β-Al0.75Ga1.25O3/β-Al1.5In0.25Ga0.25O3 on β-Al0.5Ga1.5O3(−201); an ML model of a dielectric-dependent hybrid with spin–orbit coupling (remark: this method failed a lab check); conduction-band edge of β-Al1.5In0.25Ga0.25O3 above that of β-Al0.75Ga1.25O3 0.41 eV
PdMnCu2O6 in R-3, No. 148; ML-r²SCAN+U (remark: without LO-TO splitting); maximum zone-center phonon frequency (no LO-TO splitting) 639 cm-1